None of the values below was calculated or measured; each is a machine-learned estimate of what the named method would yield. Some random noise has been added.

Within the estimated HSE06 approximation, the binding energy for the nearest-neighbour pair of interstitial Nb and substitutional Mn in germanium (remark: all defects neutral) takes the value about 2.4 eV.
The short answer is that the estimated HSE06 association energy (energy released on pairing, with all species neutral) for Cd occupying one Ge site directly beside the Na_Si substitutional defect in SiGe (F-43m) is 1.45 eV.
Within the estimated HSE06 approximation, the binding energy (energy released when two neutral defects form a neutral pair) for an extra Cr atom between lattice sites and O occupying one Si site on neighbouring sites in Si takes the value 2.1 eV.
Our estimated HSE06 estimate of the association energy (energy released on pairing, with all species neutral) for a single Li atom replacing Si directly beside a single Ag interstitial in silicon is 3.7 eV.
If estimated HSE06 is used for silicon containing an extra Pd atom between lattice sites attached to the dopant-decorated vacancy ZnV, the resulting trap binding energy (last interstitial only, all species neutral, positive if trapped) is 3.9 eV.
For reference, the estimated HSE06 pair stabilization energy (energy saved by combining two neutral defects into a neutral complex) for a single Na interstitial and a single Sb atom replacing Si on neighbouring sites in Si (Fd-3m) is 0.30 eV.
Density functional theory with estimated HSE06 puts the defect-defect binding energy for the first-neighbour pair formed by Ni on the Si sublattice and As substituting for Ge in SiGe (remark: all defects neutral) at 1.64 eV.
The estimated HSE06 data give the neutral-interstitial binding energy for the complex formed when one Na atom in an interstitial position joins a dopant-vacancy complex of composition P2V in Ge as 2.2 eV.
